Predictions of a model fitted to DFT for real and hypothetical materials.

tetragonal ZnCdTe2 (space group P-4m2), neutral cadmium vacancy, Cd-rich conditions; ML-r²SCAN+rVV10; E_f: 2.62 eV